These calculated values have been blurred a little, so none is exact.

Approximate PBE0 transition level ε(+/0) measured from the VBM for O vacancy in MgO (Fm-3m): about 4.2 eV.
Evaluating the transition level ε(0/−) measured from the VBM for La_Hf in hafnium zirconate (HfZrO4) (Pc, no. 7, long-range-ordered alloy) with approximate DFT-r2SCAN gives about -0.3 eV.
Modelling the (C_Si + Mg_Si) complex in beta-trisilicon tetranitride (P63/m, no. 176) with approximate PBE0, one finds that the transition level ε(0/−) measured from the VBM is about 2.0 eV.
At the approximate DFT-HSE06 level, the transition level ε(0/2−) measured from the VBM for the (Ca_Al + H_i) complex in alpha-aluminum(III) oxide is about 6.08 eV.
Entry for the (Al_Si + O_C) complex in 4H-carborundum: approximate DFT-HSE06 transition level ε(+/0) measured from the VBM = about 2.5 eV.
In approximate DFT-r2SCAN, the transition level ε(0/−) measured from the VBM associated with the (F_O + V_O) complex in alpha-aluminum(III) oxide (R-3c, no. 167) is 6.41 eV.
In this work, the transition level ε(0/−) measured from the VBM for the (F_O + V_O) complex in m-zirconium(IV) oxide at the approximate DFT-r2SCAN level is 4.2 eV.
The short answer is that the approximate DFT-HSE06 transition level ε(+/0) measured from the VBM for the (Ga_Ge + S_Ge) complex in diamond-cubic germanium (Fd-3m, no. 227) is about 0.34 eV.
The approximate PBE0 number for the transition level ε(3+/+) measured from the VBM of the (Cl_O + Mg_Zr) complex in monoclinic zirconium(IV) oxide (P21/c, no. 14) (remark: the host may rearrange around Cl_O–Mg_Zr(+1)) is about 1.47 eV.
In this work, the transition level ε(2−/3−) measured from the VBM for a vacancy of Ga next to a vacancy of P in zinc-blende GaP (F-43m) at the approximate DFT-r2SCAN level is 2.13 eV.
The predicted transition level ε(2+/0) measured from the VBM for the (Si_Ge + V_O) complex in alpha-quartz germanium(IV) oxide (P3121, no. 152) (remark: Si_Ge–v_O(+2) may not be converged), using approximate DFT-HSE06, is about 2.77 eV.
We consider the (Mg_Hf + Ti_Hf) complex in hafnium(IV) oxide (HfO2) (Pca21, no. 29) (remark: the host may rearrange around Mg_Hf–Ti_Hf(+1); a lower state of Mg_Hf–Ti_Hf(+1) may be missing; the host may rearrange around Mg_Hf–Ti_Hf(0)), for which the approximate DFT-HSE06 transition level ε(+/0) measured from the VBM is about 0.75 eV.
Checked the approximate DFT-HSE06 transition level ε(3+/−) measured from the VBM for the (C_O + Cl_O) complex in monoclinic zirconium(IV) oxide (remark: a level of C_O–Cl_O may be missing) and got 3.41 eV.
For a system consisting of the (N_O + Sr_Hf) complex in monoclinic hafnium(IV) oxide (P21/c, no. 14), the approximate DFT-HSE06 transition level ε(3+/2+) measured from the VBM is about 0.60 eV.
In the case of Na on Zn's site next to interstitial H in zinc-blende ZnS (F-43m), the transition level ε(0/2−) measured from the VBM from approximate DFT-HSE06 is about 2.93 eV.
